Formula, Space group, Method, Longitudinal sound velocity [km s⁻¹]
tetragonal ScTi2Zn3Ga18, "P4/mmm, no. 123", ML-DFT (r2SCAN), 4.37
Ni6RuZn, I41/amd, ML-DFT (r2SCAN), 5.92
In8Pt, I4/mmm, ML-DFT (r2SCAN), 2.72
rhombohedral Sr14Co7NiTe7MoO46, "R-3, no. 148", ML-r2SCAN+U+rVV10, 5.90
hexagonal HfBi2Zn3, "P6/mmm, no. 191", ML-DFT (r2SCAN), 3.26
orthorhombic Cu2C, "Pnnm, no. 58", ML-DFT (r2SCAN), 5.66
Nb6V3ZnGa2C4, P3m1, ML-DFT (r2SCAN), 6.76
orthorhombic AgPdTi, "Cmcm, no. 63", ML-DFT (r2SCAN), 4.66
SrGa2Si2, I4/mmm, ML-DFT (r2SCAN), 4.54
CaLa2Rh2, P4/mbm, ML-DFT (r2SCAN), 3.58
cubic Mn3Cu, "Pm-3m, no. 221", ML-DFT (r2SCAN), 5.00
triclinic Cs3AcV3CoF14, "P-1, no. 2", ML-r2SCAN+U, 3.82